Output of a DFT surrogate for possibly hypothetical materials.

YTlSiIr<sub>2</sub>O<sub>7</sub> in Cm, No. 8 / ML-HSE / predicted band gap E<sub>g</sub> 1.7 eV